{"formula": "Na2O7Ta2", "sg": "#216", "xc": "ML-r2SCAN meta-GGA", "crystal binding energy relative to isolated atoms [eV atom⁻¹]": 5.9}